# Output of a DFT surrogate (not simulated directly)

When Ga8Ag19C48 (space group P-3m1) is calculated with ML-r2SCAN+rVV10, the DOS(E_F) is 0.147 per eV per atom.